ML-r2SCAN gives tetragonal Ti2Co2Ni2AgAl [#115] an elastic constant (C66) of 54.4 GPa. ML-r2SCAN gives monoclinic Sc4Cr2O [#11] an elastic constant (C66) of 50.7 GPa. ML-r2SCAN gives monoclinic Ti4YAl [#12] an elastic constant (C66) of 63.8 GPa. ML-r2SCAN predicts that monoclinic MnPd4Ag [#12] has an elastic constant (C66) of 76.2 GPa. ML-r2SCAN predicts that orthorhombic BaZn(AsO4)(OH) [#62] has an elastic constant (C66) of 33.1 GPa. ML-r2SCAN gives orthorhombic Li3Pd4Sn11 [#38] an elastic constant (C66) of 31.0 GPa. ML-r2SCAN gives monoclinic RbGaSi2O6 [#15] an elastic constant (C66) of 60.3 GPa. ML-r2SCAN gives Ca11Y2Mg2Cu [P-1] an elastic constant (C66) of 15.1 GPa. ML-r2SCAN predicts that monoclinic Sm7Mn2Ga8S25 [#14] has an elastic constant (C66) of 31.9 GPa. ML-r2SCAN gives AgSiAsO6 [C2/c] an elastic constant (C66) of 107.4 GPa. ML-r2SCAN gives AgGaSe2 [Pna21] an elastic constant (C66) of 19.3 GPa. ML-r2SCAN+rVV10 predicts that triclinic NbSbF10 [#2] has an elastic constant (C66) of 8.6 GPa.